Estimates, from a fitted model

Columns: ML-estimated dielectric constant; ML-estimated thermal conductivity κ [W/(m K)]
Eu0.6Gd0.4CoO2.982: 20.5 4.1
trigonal BaMnIrO₆ (space group P312, No. 149): 15.2 4.2
Be₀.₅₃Sr₀.₄₇O: 9.8 4.5
BaTa₄O₁₁: 46.0 2.5
PbTi₀.₇₅Si₀.₂₅O₃: 104 1.4
Li₃Mg₂Ge₂N₅: 10.7 7.2
Ti0.25Zr0.225Ge0.025Hf0.25Sn0.25O2: 26.9 2.9
MnTaNO2: 31.9 3.2
HoInO₃: 12.3 10
Sr4LaB3O10: 11.2 1.5
Ba₂NdTaO₆: 38.9 2.0
tetragonal Na₂CaV₄Se₁₂ (space group P4/nbm, No. 125): 12.8 0.8
CsCl₃(IrO₃)₂: 6.9 2.6
NdO₆SiTa: 24.8 2.5
Sr₃HfSi₂O₉: 11.7 2.1
tetragonal Ba₂O₇ZnZr₂ (space group P4̄2₁m, No. 113): 24.0 1.9
Pb2SI2O3: 23.6 0.79
MnCoF₆: 6.0 2.8
La₃W(FO₂)₃: 20.2 1.9
Si₃Bi₂O₉: 9.0 2.4
Sr₃MgV₂O₉: 16.1 3.0
Fe₂SO₄: 8.2 2.5
Hf₃GeO₈: 18.9 4.0
C₃N₀.₉₇As₀.₀₃: 4.19 22
Ca₀.₆₂Sr₀.₃₈MnO₃: 36.7 2.5
MnZnTeO₆: 14.0 3.8
Sr₃Nb₂ZnO₉: 45.6 2.1
HfNb₂O₇: 35.2 2.1
SmTiNbO6: 33.5 2.1
K3Bi2Cl9: 12.8 0.48
In₂SeS: 13.4 3.2